These calculated values have been blurred a little, so none is exact

ferroelectric orthorhombic HfO2, single C atom replacing O next to Mg at a site normally held by Hf | approximate HSE06 (remark: the host may rearrange around C_O(+4)) | complex binding energy for total charge +2 3.33 eV